These notes report only estimates from a machine-learned model of what the named methods would give, not calculations or measurements. Some random noise has been added.

The estimated HSE06 value of the association energy (energy released on pairing, with all species neutral) for La at a site normally held by Al paired with an interstitial Li atom at nearest-neighbour distance in Al2O3 (C2/m) is 0.25 eV.
For a pair of adjacent defects in TiO2 (I41/amd) comprising one Pt atom in place of a host Ti atom and a single Hf atom replacing Ti, the estimated HSE06 pair stabilization energy (energy saved by combining two neutral defects into a neutral complex) is 0.5 eV.
Based on estimated HSE06, the pair binding energy for InGaAs2 containing interstitial N and substitutional Sc on the Ga site as nearest neighbours (remark: all defects neutral) is estimated at 1.54 eV.
In the case of the 1NN complex of Mg on the Sn sublattice with substitutional La on the Sn site in litharge-type SnO, the binding energy (energy released when two neutral defects form a neutral pair) from estimated HSE06 is -0.24 eV.
Question: For zinc-blende InP with interstitial C sitting right next to B at an interstitial site, what is the complex binding energy (sum of the two neutral formation energies minus that of the neutral pair) in estimated HSE06? Answer: about 4.08 eV.
In this work, the neutral-pair binding energy (positive when the pair is more stable than its separate neutral parts) for substitutional Se on the S site adjacent to a single H atom replacing S in monolayer MoS2 at the estimated HSE06 level is about 0.42 eV.
Based on estimated HSE06, the defect-pair binding energy (all species neutral, positive for attraction) for a pair of adjacent defects in La2O3 comprising N at an interstitial site and Nb on the La sublattice is estimated at 5.07 eV.
The estimated HSE06 result for the binding energy (separated minus paired, all defects neutral) of the first-neighbour pair formed by a single Ag interstitial and S occupying one O site in In2O3 is 0.37 eV.
Note on β-Si3N4 containing a vacancy left by a missing Si atom and the Sc_Si substitutional defect as nearest neighbours: neutral-pair binding energy with estimated HSE06 is 3.3 eV.
With exchange and correlation described by estimated HSE06, the neutral binding energy (referenced to the two isolated neutral defects, positive if pairing is favoured) for one Pt atom in place of a host Si atom as a nearest neighbour of the Ti interstitial in 4H-SiC is 4.2 eV.
The table lists the estimated HSE06 neutral-state binding energy for the Li interstitial and a vacancy on the O sublattice in adjacent positions in the CeO2 lattice as 1.5 eV.
In this work, the neutral-state binding energy for Ga on the Ge sublattice adjacent to a single Ti interstitial in quartz-type GeO2 at the estimated HSE06 level is 4.6 eV.
Property: binding energy (separated minus paired, all defects neutral); system: S on the O sublattice and the Ti monovacancy on neighbouring sites in SrTiO3; estimated HSE06 value: about 2.85 eV.
Estimated neutral binding energy (referenced to the two isolated neutral defects, positive if pairing is favoured) for Re occupying one W site with a single Br atom replacing Se as its nearest neighbour in monolayer WSe2 (estimated HSE06): 1.7 eV.
